Estimated by a model fitted to DFT

compound	space group	system	theory	remark	result
wurtzite GaN	-	nearest-neighbour pair of Ba on the Ga sublattice and a single Be interstitial	ML-predicted HSE06	-	equilibrium binding energy at the valence band's top 0.22 eV
HfO2	Pca21	Be on Hf's site next to interstitial vanadium (V, which isn't a vacancy)	estimated HSE06	shallow levels aren't counted	transition level above valence band (+1/0) 3.35 eV
α-quartz SiO2	-	interstitial O and an extra Fe atom between lattice sites side by side	ML-predicted HSE06	-	binding energy of the complex formed via Fe_i(+1) + O_i(-1) → Fe_i–O_i(0) 3.11 eV
alpha-quartz GeO2	-	S on O's site next to interstitial Ni	ML-HSE06	-	stabilization energy of the pair in S_O(0) + Ni_i(+1) → S_O–Ni_i(+1) 0.37 eV
monoclinic ZrO2	-	complex of the Zr monovacancy and an extra Mn atom between lattice sites at nearest-neighbour separation	surrogate HSE06	-	complex binding energy for total charge -1 5.2 eV
wurtzite AlN	P63mc	Si substituting for Al paired with interstitial O	ML-estimated HSE06	-	binding energy (positive if they attract) (Si_Al(+1) + O_i(-2) → Si_Al–O_i(-1)) 1.12 eV
bixbyite In2O3	Ia-3	1NN complex of an interstitial Cu atom with Na substituting for In	ML-HSE06	-	binding energy of the -1 complex 1.57 eV
silicon	-	Mg on Si's site next to interstitial Li	surrogate HSE06	-	binding energy at E_F = the conduction band's bottom 1.14 eV
bixbyite Y2O3	-	Cl atom at an interstitial site, q = +3	estimated r2SCAN	-	migration enthalpy 2.1 eV
rutile SnO2	P42/mnm	Be on Sn's site next to Sb on Sn's site	estimated HSE06	shallow levels aren't counted	(+1/0) level measured from the valence band maximum 0.73 eV
2H-MoS2	P63/mmc	first-neighbour pair formed by O at an interstitial site and Al on the Mo sublattice	surrogate HSE06	-	energy released by the reaction Al_Mo(-3) + O_i(0) → Al_Mo–O_i(-3) 0.09 eV
diamond-cubic Ge	Fd-3m	complex of Sn replacing a Ge atom and a N atom at an interstitial site	ML-HSE06	-	energy gain upon Sn_Ge(0) + N_i(0) → Sn_Ge–N_i(0) 0.2 eV